Surrogate-model predictions for known or invented materials (not first-principles results)

With ML-DFT (r2SCAN), we obtain for MgCu8Si2 (C2/m, #12) an interband contribution to ε_2 at 0.5 eV of 82.
With ML-hybrid DFT (HSE06), we obtain for (C6F8O4)I2 (C2/m, #12) a predicted SOC-corrected minimum direct gap of 3.33 eV.
With ML-r2SCAN+rVV10, we obtain for La3AlTe6 (Cmc21) an elastic constant C11 of 73 GPa.
With ML-DFT (r2SCAN), we obtain for HfAs2O7 (Pnnm) an energy distance from the lowest conduction band to the next of 0.45 eV.
With ML-r2SCAN+U shifted to the HSE06 gap, we obtain for Ba2CoNpO6 (Fm-3m, #225) a RI at 589 nm of 2.27.
Calculations on BiGa2RuO8 (Cmmm, #65) with ML-DFT (r2SCAN) yield a net spin moment of 0.000 μB per atom.
With ML-DFT (r2SCAN), we obtain for YHf2Fe9 (R-3m, #166) a figure of merit ρλ along the optimal transport axis of 18.2 ×10⁻¹⁶ Ω m².
Calculations on Y3Mg3PdSi2 (P-62m, #189) with ML-DFT (r2SCAN) yield a spectral width of the hyperbolic regime of 0.000 eV.